Rough figures, taken from calculations and perturbed at random

- monoclinic HfO2, vacant Hf site beside Sn replacing a Hf atom: approximate HSE06 (remark: the host may rearrange around Sn_Hf–v_Hf(0); Sn_Hf–v_Hf can rearrange into a lower defect; the host may rearrange around v_Hf(0)) binding energy (positive if they attract) (Sn_Hf(0) + v_Hf(0) → Sn_Hf–v_Hf(0)) -0.44 eV